{"formula": "amorphous Sn51Mg27In22 oxide", "xc": "ML-r2SCAN+rVV10", "remark": "a learned potential made the glass", "Young's modulus [GPa]": 125}